Estimated by a model fitted to DFT

Formula, Theory, Remark, Result
C2/c BiVO₄ (010)/F4̄3m BN (100) interface, estimated r2SCAN+rVV10, -, work of separation (WoS) 2.68 J m-2
Pb (001)–Ti₂N (101) (anti-rutile type) interface, estimated r2SCAN+rVV10, "this method has passed no lab check, and failed one on pairs that react", interfacial cleavage energy 1.83 J m-2
I4₁md TaAs (001)/P6₃mc AlN (101̄0) interface, estimated r2SCAN+rVV10, this method failed a lab check: work of separation, work of separation (WoS) 2.76 J m-2
P6̄m2 TaN (101̄0)/I4/mmm NbPd₃ (101) interface, estimated r2SCAN+rVV10, -, work of separation (WoS) 3.35 J m-2
Pbcn Mo₂C (010)/Pnma PtGe (101) interface, estimated r2SCAN+rVV10, -, work of separation (WoS) 3.38 J m-2
Na (110)–MoC (101̄1) (tungsten carbide type) interface, estimated r2SCAN+rVV10, "this method has passed no lab check, and failed one on pairs that react", interfacial cleavage energy 1.32 J m-2
Pb (111)–Nb₂C (0001) (anti-CdI2 type) interface, estimated r2SCAN+rVV10, "this method has passed no lab check, and failed one on pairs that react", interfacial cleavage energy 2.65 J m-2
Pa3̄ PdSb₂ (100)/R3̄m NaRhO₂ (101̄4) interface, estimated r2SCAN+rVV10, this method failed a lab check: work of separation, work of separation (WoS) 1.07 J m-2
P6₃/mmc Mg (0001)/Pm3̄m YAg (111) interface, estimated r2SCAN+rVV10, -, work of separation (WoS) 1.79 J m-2
Fm3̄m Au (111)/Fm3̄m Pt (111) interface, estimated r2SCAN+rVV10, -, work of separation (WoS) 2.96 J m-2
I41/amd Sn(100) on F-43m ThNiSn(110), estimated r2SCAN+rVV10, this method failed a lab check: work of separation, work of separation (WoS) 1.77 J m-2
F4̄3m SiGe (110)/I4̄2d MgGeP₂ (110) interface, estimated r2SCAN+rVV10, -, work of separation (WoS) 2.33 J m-2
Cu₃Au (111)–Al-terminated Ti₂AlC (0001) (211 MAX type) interface, estimated r2SCAN+rVV10, "this method has passed no lab check, and failed one on pairs that react", interfacial cleavage energy 3.07 J m-2
Fm3̄m Pt (110)/I4/mmm WSi₂ (001) interface, estimated r2SCAN+rVV10, -, work of separation (WoS) 5.02 J m-2
C2/m TaSb₂ (001)/Fm3̄m VH₂ (110) interface, estimated r2SCAN+rVV10, -, work of separation (WoS) 2.74 J m-2
Cmcm HfGe₂ (010)/Pnma Sr₂Sn (001) interface, estimated r2SCAN+rVV10, this method failed a lab check: work of separation, work of separation (WoS) 1.5 J m-2
Fm-3m Au(110) on Fddd TiSi2(001), estimated r2SCAN+rVV10, -, work of separation (WoS) 2.95 J m-2
F4̄3m GaAs (110)/R3̄m YOF (0001) interface, estimated r2SCAN+rVV10, -, work of separation (WoS) 0.24 J m-2
Ca(001) on W-ended W2B(001) (CuAl2 structure), estimated r2SCAN+rVV10, "this method has passed no lab check, and failed one on pairs that react", interfacial cleavage energy 2.49 J m-2
Fm3̄m Ir (100)/Cmc2₁ Bi₂SiO₅ (100) interface, estimated r2SCAN+rVV10, this method failed a lab check: work of separation, work of separation (WoS) 2.38 J m-2
P6₃/mmc Re (0001)/R3̄c Cr₂O₃ (011̄2) interface, estimated r2SCAN+rVV10, this method failed a lab check: work of separation, work of separation (WoS) 2.51 J m-2
Cmcm TiSi₂ (010)/P3̄m1 CaO₂H₂ (0001) interface, estimated r2SCAN+rVV10, this method failed a lab check: work of separation, work of separation (WoS) 0.65 J m-2
I4₁/a BaMoO₄ (101)/I4₁/amd TiO₂ (101) interface, estimated r2SCAN+rVV10, -, work of separation (WoS) 0.9 J m-2
F-43m ZnTe(110) on C2/m SrBi2O4(100), estimated r2SCAN+rVV10, -, work of separation (WoS) 0.38 J m-2
P6/mmm YCu₅ (101̄0)/Cmcm Pd₃Te₂ (010) interface, estimated r2SCAN+rVV10, -, work of separation (WoS) 2.83 J m-2
Pnma CaSnO₃ (001)/R3̄c InF₃ (011̄2) interface, estimated r2SCAN+rVV10, -, work of separation (WoS) 1.81 J m-2
R-3m KDyS2(0001) on Fm-3m Be2C(111), estimated r2SCAN+rVV10, -, work of separation (WoS) 0.15 J m-2
P4₂/mnm CrO₂ (100)/Ibam Ba₂ZnBi₂ (110) interface, estimated r2SCAN+rVV10, this method failed a lab check: work of separation, work of separation (WoS) 1.31 J m-2
Sc (0001)–YTaO₄ (010) (M′-fergusonite type) interface, estimated r2SCAN+rVV10, this method failed a lab check: a work of adhesion's change between two substrates, interfacial cleavage energy 1.7 J m-2
Pm3̄m MgPd (100)/P3̄m1 Cs₂PtC₂ (112̄0) interface, estimated r2SCAN+rVV10, this method failed a lab check: work of separation, work of separation (WoS) 1.18 J m-2
Pm-3m ScAl3(111) on Fm-3m Rb2Se(111), estimated r2SCAN+rVV10, this method failed a lab check: work of separation, work of separation (WoS) 0.57 J m-2
P4₂/mnm MoO₂ (101)/P6̄m2 NbN (101̄0) interface, estimated r2SCAN+rVV10, -, work of separation (WoS) 2.19 J m-2